Surrogate-model predictions for materials that may not exist:

We ran ML-r2SCAN meta-GGA on the Al host with In solute at T = 850 K and found that its grain-boundary segregation free energy ΔG_seg is -0.49 eV.
We ran ML-r2SCAN+rVV10 with HSE06 band edges on Pt (111)/ML GeSe (remark: this method failed a lab check) and found that its electron Schottky barrier is 1.04 eV.
We ran ML-r2SCAN meta-GGA on a crystalline MoC gate on a-HfSiO4 (remark: a learned potential made the glass; this method failed a lab check) and found that its metal gate effective work function is 4.45 eV.
We ran ML-r2SCAN with HSE06's shift on a-Si–Li–B–O (28.7 at.% Si, 5.1 at.% Li, 2.5 at.% B and 63.7 at.% O) (remark: a learned potential made the glass; this method failed a lab check) and found that its predicted optical gap E_opt from Tauc extrapolation is 7.50 eV.
We ran ML-r2SCAN+rVV10 with HSE06 band edges on tetragonal BaSrTi2O6 (110) [perovskite (100)] with an orthorhombic V3B4 (001) overlayer (remark: this method failed a lab check) and found that its electron Schottky barrier is 0.32 eV.
We ran ML-r2SCAN+D3 on a-GaAsSeS (atomic ratio Ga:As:Se:S = 3:58:32:7) (remark: a learned potential made the glass) and found that its predicted E_g (without band tails) is 1.51 eV.
When Sc5MnTl2Cr2Te8Se6 [P6_3/mcm, No. 193] is calculated with ML-r2SCAN meta-GGA, the ħω_p is 1.56 eV.
When monolayer WSi2N4 on PdBi2 is calculated with ML-r2SCAN+rVV10 with HSE06 band edges (remark: this method failed a lab check), the electron Schottky barrier is 0.69 eV.
When InP/Si0.59375Ge0.40625 on In0.325Ga0.675As(110) is calculated with ML-HSE06 + spin-orbit coupling (remark: this method failed a lab check), the E_c(Si0.59375Ge0.40625) - E_c(InP) is -0.23 eV.
We ran ML-r2SCAN with HSE06 band edges on a missing F atom in SnBrF [P2_1, No. 4] (remark: further charges may be stable) and found that its (0/1+) thermodynamic transition level above the valence band edge is 2.27 eV.
We ran ML-r2SCAN meta-GGA on TaAg10Sb3Pd18 [Pmmm, No. 47] and found that its ħω_p is 3.49 eV.
We ran ML-r2SCAN+rVV10 on R-3 BaSnF6(11-20) on Pm-3n Nb3Te(100) (remark: this method failed a lab check) and found that its interfacial work of separation is 1.87 J m⁻².